At the ML-r2SCAN+rVV10 level, RbPbF3 [R3c] shows an effective mass of electrons of 0.97 m₀. According to ML-r2SCAN+rVV10, Cs3Na12Cd3BP8 [Pbcm] has an effective mass of electrons of 0.33 m₀. According to ML-r2SCAN+rVV10, Rb2Sr2Mg3As4 [P42mc] has an effective mass of electrons of 0.249 m₀. At the ML-r2SCAN+U level, LaCeF$_6$ [No. 38] shows an effective mass of electrons of 37 m₀. At the ML-r2SCAN+rVV10 level, C$_{14}$H$_{10}$ClNS [No. 2] shows an effective mass of electrons of 5.7 m₀. At the ML-r²SCAN level, KOS [No. 64] shows an effective mass of electrons of 1.88 m₀. At the ML-r2SCAN+rVV10, without spin-orbit coupling, over all directions level, AlGaSe$_3$ [No. 169] shows an effective mass of electrons of 0.38 m₀. According to ML-r²SCAN, RhSbTe [No. 198] has an effective mass of electrons of 1.40 m₀. At the ML-r²SCAN level, Sc2(TeO3)3 [P63/m] shows an effective mass of electrons of 1.64 m₀. According to ML-r²SCAN, NaSrMg$_2$F$_7$ [No. 74] has an effective mass of electrons of 0.55 m₀. According to ML-r2SCAN+rVV10, Cs$_4$K$_2$Tl$_3$Bi$_3$ [No. 50] has an effective mass of electrons of 0.75 m₀. At the ML-r2SCAN+rVV10 level, Cd$_2$Ti$_2$O$_5$Br$_2$ [No. 139] shows an effective mass of electrons of 1.34 m₀.